Machine-learning estimates for materials that may not exist.

ML-r²SCAN gives crystalline Ba3CuC4/ZrO2, with 4.5 O/nm² at the interface (remark: a learned potential made the glass) a unrelaxed work of separation of 2.88 J/m².
ML-r²SCAN gives the Y3In4Ga7(20-1) surface (C2/m, #12) a surface energy of 0.69 J/m2.
ML-r²SCAN predicts that IrRu/HfO2, with 4.5 O/nm² at the interface (remark: a learned potential made the glass) has a unrelaxed work of separation of 2.13 J/m².
ML-HSE06 with spin–orbit coupling predicts that the MgS0.8125Se0.1875/Al0.875Ga0.125P0.6875Sb0.3125 heterojunction (substrate: GaP(001)) (remark: this method failed a lab check) has a hole barrier from the first layer into the second of -2.34 eV.
an ML model of a dielectric-dependent hybrid with spin–orbit coupling gives β-Al1.25In0.5Ga0.25O3/β-Al0.5In0.25Ga1.25O3 on β-Ga2O3(010) (remark: this method failed a lab check) an electron barrier from the first layer into the second of -0.17 eV.
ML-r²SCAN gives Pt3Rh4Zn (P4mm, #99) a bulk modulus of 251 GPa.
ML-r2SCAN with hybrid band edges gives Mg0.7B0.3O1.15 on GaN (remark: a learned potential made the glass; this method failed a lab check) an electron barrier of 2.17 eV.
ML-r2SCAN+rVV10 with HSE06 band edges predicts that rhombohedral PdCoO2(0001)/rhombohedral LaAlO3(01-12) (remark: this method failed a lab check) has an electron barrier of 3.01 eV.